Estimated by a model fitted to DFT

ML-r2SCAN+rVV10 run on Ag2F(10-10)/PdCoO2(01-12) stack finished: work of separation = 1.43 J/m²
ML-r2SCAN+rVV10 run on Fm-3m TiN(100) on P-3m1 Li2CeN2(0001) (remark: this method failed a lab check: work of separation) finished: work of separation = 1.26 J/m²
ML-r2SCAN+rVV10 run on TiN(100)/Ti3InN(110) stack finished: work of separation = 3.55 J/m²
ML-r2SCAN+rVV10 run on 1T'-MoTe2(001)/TaS2(0001) stack finished: work of separation = 0.35 J/m²
ML-r2SCAN+rVV10 run on Cu2GeTe3(010)/BaAg2(011) stack finished: work of separation = 1.35 J/m²
ML-r2SCAN+rVV10 run on Pm(0001)/ThNiSn(110) stack (remark: this method failed a lab check: work of separation) finished: work of separation = 2.39 J/m²
ML-r2SCAN+rVV10 run on TiSi2(010) (Fddd)/LiPd(0001) stack finished: work of separation = 3.38 J/m²
ML-r2SCAN+rVV10 run on SrNb2O6(010)/LaFeO3(100) stack finished: work of separation = 1.8 J/m²
ML-r2SCAN+rVV10 run on NbP(103)/PmPo(100) stack finished: work of separation = 1.49 J/m²
ML-r2SCAN+rVV10 run on P-6m2 WC(11-20) on Fd-3m SrPd2(110) finished: work of separation = 3.1 J/m²
ML-r2SCAN+rVV10 run on Zr5Te4(110)/ZnCl2(110) stack (remark: this method failed a lab check: work of separation) finished: work of separation = 0.6 J/m²
ML-r2SCAN+rVV10 run on hexagonal CdS(11-20)/HfGeO4(001) stack finished: work of separation = 0.6 J/m²